Estimates, from a fitted model

Columns: ML-estimated melting point [kelvin]; ML-estimated thermal conductivity λ [W/(m K)]
MgZr2: 1448, 18.5
AlGe$_{2}$: 765, 31.4
KGeBr$_{3}$ (#33): 559, 0.498
Eu$_{4}$Rh: 946, 1.61
Li$_{2}$Eu: 631, 13.6
Zr$_{5}$N$_{8}$: 2488, 10.0
Cs$_{2}$BeF$_{4}$ (#148): 807, 1.00
MnInGaSe$_{4}$: 1229, 2.07
YPtAl$_{4}$ (#63): 1630, 26.8
Ga$_{2}$Ni$_{3}$O$_{2}$ (#166): 1315, 16.8
Na3BSe3: 792, 1.18
AgZn$_{2}$InSe$_{4}$: 1333, 1.80
CaSb: 1491, 2.09
ordered Cs$_{0.5}$K$_{0.5}$I: 859, 1.06
Ca5Cr2WO11: 2147, 2.19
EuLa: 1139, 8.6